Estimates, from a fitted model

compound | ML-estimated formation enthalpy [eV/atom]
ThMgGa is -0.46
Fe12Th is -0.02
SnUO5 (P2_1/m) is -2.66
ThGe5 is -0.33
ThSnO4 is -3.08
PuF3 is -4.14
Cu3U5 is -0.01
Pu3Yb5 is -0.08
Ba2MgUS6 is -1.97
PuNaRb2Cl6 is -2.34
HgU (Pm-3m) is -0.10
Th3H12N7Br3 is -0.93
Nb2Th (Fd-3m) is -0.01
TiThO4 is -3.74
K2Ce6USi3S19 is -1.87
Cr4U3Si6C4 is -0.41